Predictions of a model fitted to DFT for possibly hypothetical materials (not first-principles results):

With ML-r²SCAN+rVV10 shifted to the HSE06 gap, we obtain for C15H11BrO2 (space group Pmc21) a birefringence at long wavelengths of 0.33.